Calculated results with some random noise added

{"formula": "HfO2", "sg": "Pca21", "case": "Sc on Hf's site next to Y on Hf's site", "xc": "approximate HSE", "remark": "the host may rearrange around Sc_Hf–Y_Hf(+1); a lower state of Sc_Hf–Y_Hf(+1) may be missing; the host may rearrange around Sc_Hf–Y_Hf(0)", "trap level Et − Ev (0/+) [eV]": 0.57}
{"formula": "diamond cubic Si", "sg": "Fd-3m, #227", "case": "Bi_Si defect", "xc": "approximate HSE", "trap level Et − Ev (0/+) [eV]": 0.83}
{"formula": "bixbyite In2O3", "sg": "Ia-3", "case": "Sn on In's site next to a vacancy of O", "xc": "approximate HSE", "trap level Et − Ev (+/3+) [eV]": 2.21}
{"formula": "w-AlN", "case": "Be_Al-C_N complex", "xc": "approximate HSE", "remark": "Be_Al–C_N(+4) may not be converged", "trap level Et − Ev (0/4+) [eV]": 0.88}